Surrogate-model predictions

| Formula | Method | Remark | Work of separation [J/m²] |
|---|---|---|---|
| TiAl(110) [P4/mmm] grown on Ru5Si3(100) [Pbam] | ML-estimated r²SCAN+rVV10 | - | 4.8 |
| NdPt2(110) [Fd-3m] grown on Sb2Te(0001) [P-3m1] | ML-estimated r²SCAN+rVV10 | - | 1.72 |
| SrGa4(112) [I4/mmm] grown on Nb(110) [Im-3m] | ML-estimated r²SCAN+rVV10 | - | 2.67 |
| P-4m2 AlGaAs2(100) [zincblende (110)] on Fm-3m AgCl(100) | ML-estimated r²SCAN+rVV10 | - | 1.1 |
| ZrRh3(111) [Pm-3m] grown on ZnF2(101) [P4_2/mnm] | ML-estimated r²SCAN+rVV10 | this method failed a lab check: work of separation | 1.53 |
| Hf5Ge3(0001) [P6_3/mcm] grown on ZrTe2(0001) [P-3m1] | ML-estimated r²SCAN+rVV10 | - | 1.62 |
| P4/mbm Hf3Ge2(111) on P63/mmc Re(10-11) | ML-estimated r²SCAN+rVV10 | - | 4.56 |
| MoN(11-20) [P6_3mc] grown on AlGaN2(100) [Pmc2_1] [wurtzite (11-20)] | ML-estimated r²SCAN+rVV10 | this method failed a lab check: work of separation | 3.17 |
| P-3m1 SiTe2(10-10) on R-3m PtTe(0001) | ML-estimated r²SCAN+rVV10 | - | 0.33 |
| YCu5(10-10) [P6/mmm] grown on Nb2C(100) [Pnma] | ML-estimated r²SCAN+rVV10 | - | 3.47 |
| NbPd3(001) [I4/mmm] grown on Rb2S(111) [Fm-3m] | ML-estimated r²SCAN+rVV10 | this method failed a lab check: work of separation | 0.61 |
| TmAu(110) [Pm-3m] grown on Zr(0001) [P6_3/mmc] | ML-estimated r²SCAN+rVV10 | - | 2.88 |
| Mo5Si3(110) [I4/mcm] grown on Co2B(101) [I4/mcm] | ML-estimated r²SCAN+rVV10 | - | 4.88 |
| TaSe3(001) [P2_1/m] grown on BaGeF6(01-12) [R-3m] | ML-estimated r²SCAN+rVV10 | this method failed a lab check: work of separation | 0.25 |
| TbMg(100) [Pm-3m] grown on KSmS2(10-14) [R-3m] | ML-estimated r²SCAN+rVV10 | this method failed a lab check: work of separation | 1.38 |
| V2AlC(0001) [P6_3/mmc] grown on Sr3SnO(100) [Pm-3m] | ML-estimated r²SCAN+rVV10 | - | 2.17 |
| Ag2MoO4(111) [Fd-3m] grown on CaF2(111) [Fm-3m] | ML-estimated r²SCAN+rVV10 | - | 0.51 |
| Sr3SnO(100) [Pm-3m] grown on Ta2B(001) [I4/mcm] | ML-estimated r²SCAN+rVV10 | - | 1.92 |
| BaNb4O6(001) [P4/mmm] grown on CdSnP2(100) [I-42d] | ML-estimated r²SCAN+rVV10 | this method failed a lab check: work of separation | 0.75 |
| TmMg(100) [Pm-3m] grown on Ga2O3(100) [C2/m] | ML-estimated r²SCAN+rVV10 | this method failed a lab check: work of separation | 2.12 |
| Nb(110) on CaZrO3(001) (orthorhombic perovskite structure) | ML-estimated r²SCAN+rVV10 | this method failed a lab check: a work of adhesion's change between two substrates | 1.96 |
| Pm-3n Nb3Ge(110) on P-4m2 AlInAs2(100) [zincblende (110)] | ML-estimated r²SCAN+rVV10 | this method failed a lab check: work of separation | 3.08 |
| SrSi6N8(110) [Imm2] grown on ScAlN2(100) [Pmc2_1] [wurtzite (11-20)] | ML-estimated r²SCAN+rVV10 | - | 2.89 |
| Fm-3m Ni(110) on P6/mmm ThNi2(0001) | ML-estimated r²SCAN+rVV10 | - | 4.94 |
| Sb2Te3(0001) [R-3m] grown on Cr2O3(01-12) [R-3c] | ML-estimated r²SCAN+rVV10 | - | 0.46 |
| Pnma PtSi(011) on Pnnm CrB4(001) | ML-estimated r²SCAN+rVV10 | - | 2.55 |
| Ni3Sn4(100) [C2/m] grown on Sm2O2Se(01-11) [P-3m1] | ML-estimated r²SCAN+rVV10 | this method failed a lab check: work of separation | 1.31 |
| NiSb2(101) [Pnnm] grown on TmIn3(110) [Pm-3m] | ML-estimated r²SCAN+rVV10 | - | 1.62 |
| P-43m Cu3NbS4(110) on F-43m TmNiSb(110) | ML-estimated r²SCAN+rVV10 | - | 1.43 |
| P63/mmc MoTe2(0001) on P63/mmc InSe(0001) | ML-estimated r²SCAN+rVV10 | - | 0.26 |
| AlP(110) [F-43m] grown on NdSF(001) [P4/nmm] | ML-estimated r²SCAN+rVV10 | - | 0.66 |
| ZrSi2(001) [Cmcm] grown on SrMg2N2(10-11) [P-3m1] | ML-estimated r²SCAN+rVV10 | this method failed a lab check: work of separation | 1.68 |